Formula	Method	Remark	Formation energy per atom [eV atom⁻¹]
non-crystalline As11Sb38Se51	ML-r²SCAN+rVV10	a learned potential made the glass	-0.1
non-crystalline Si0.55Al0.27B0.18OxNy (N/(N+O) = 0.49)	ML-r²SCAN+rVV10	a learned potential made the glass	-2.0
non-crystalline Ge30Se39Te31	ML-r²SCAN+rVV10	a learned potential made the glass	-0.1
non-crystalline Si0.71Ca0.19B0.1OxNy (N/(N+O) = 0.43)	ML-r²SCAN+rVV10	a learned potential made the glass	-2.2
amorphous Hf81Ta19 oxide	ML-r²SCAN+rVV10	a learned potential made the glass	-3.6
non-crystalline Nb0.67Ti0.28Ta0.05O2.36	ML-r²SCAN+rVV10	a learned potential made the glass	-3.0
non-crystalline Cu73H27 (density 2.201 g/cm³)	ML-r²SCAN+rVV10	a learned potential made the glass	0.2
amorphous Ni77B12Nb7W4	ML-r2SCAN meta-GGA	a learned potential made the glass	0.0